About these data: all values are estimated by a machine-learned model of the named method and are neither calculated nor measured. Some random noise has been added.

Method: ML-estimated HSE06; property: total binding energy; structure: a vacancy with two Be and two Bi on neighbouring lattice sites in silicon (remark: all defects neutral); value: 7.5 eV.
For the pair binding strength (energy by which the neutral pair lies below its separate neutral constituents) for the Sc-on-Ga substitution as a nearest neighbour of Sn occupying one Ga site in GaSb, the ML-estimated HSE06 value is 0.3 eV.
Entry for a single Re atom replacing In and a single Cr interstitial on neighbouring sites in InP (F-43m): ML-estimated HSE06 binding energy (separated minus paired, all defects neutral) = about 1.5 eV.
Our ML-estimated r2SCAN+rVV10 estimate of the relaxed film-substrate work of separation for an interface holding 3.5 atoms/nm² of F between TiAl(101) and AlF3(01-12) (rhombohedral trifluoride structure) (remark: this method failed a lab check: a work of adhesion's change between two substrates) is about 0.80 J/m2.
The ML-estimated HSE06 value of the binding energy (drop in energy from two distant neutral defects to one neutral pair) for Ga substituting for Si with Al at a site normally held by Si as its nearest neighbour in silicon is 0.2 eV.
The table lists the ML-estimated HSE06 defect-pair binding energy (all species neutral, positive for attraction) for the nearest-neighbour pair of the S vacancy and one Fe atom in place of a host Mo atom in MoS2 (P63/mmc) as about 1.9 eV.
Modelling one Au atom in an interstitial position trapped at a vacancy on the Sn sublattice in SnO with ML-estimated HSE06, one finds that the neutral-pair binding energy (positive when the pair is more stable than its separate neutral parts) is 1.07 eV.
This section concerns Au(111)/rutile-type RuO2(110) with a sheet density of 6.8e14 O atoms per cm² between film and substrate (remark: not checked against measurements), whose work of adhesion (energy per area to part the interface into relaxed surfaces, leaving the impurity where the energy is lower) in ML-estimated r2SCAN is 0.87 J/m2.
The ML-estimated r2SCAN functional places the solute segregation energy (energy with the dopant at its preferred interface site less that with it in the semiconductor) for an interface between IrSi and SiGe(110) containing C occupying one Si site (remark: an idealized interface) at about -1.14 eV.
The ML-estimated r2SCAN number for the relaxed work of adhesion of W(110) deposited over 2.1 P atoms per square nanometre on TaN-ended ε-Fe2N-type Ta2N(10-11) (remark: not checked against measurements) is 2.9 J/m².
Here the binding energy (neutral pair relative to its separate neutral parts, positive if bound) for Cl at a site normally held by Si next to one In atom in place of a host Si atom in silicon is given by ML-estimated HSE06 as about 1.76 eV.
We consider one Na atom in an interstitial position directly beside In substituting for W in WS2 (P63/mmc), for which the ML-estimated HSE06 neutral-pair binding energy is 1.5 eV.
For reference, the ML-estimated HSE06 binding energy (drop in energy from two distant neutral defects to one neutral pair) for Na substituting for Si in the first coordination shell of Sn at a site normally held by Si in silicon is 1.0 eV.
The ML-estimated HSE06 result for the pairing energy (isolated neutral defects minus neutral pair, positive if bound) of a pair of adjacent defects in zinc-blende ZnTe comprising one Fe atom in place of a host Zn atom and the Cl interstitial is 2.6 eV.
The pair binding energy (energy of the isolated neutral defects minus that of the neutral pair) for SiGe (F-43m) with substitutional Nb on the Ge site sitting right next to a vacancy on the Ge sublattice, according to ML-estimated HSE06, is 2.86 eV.
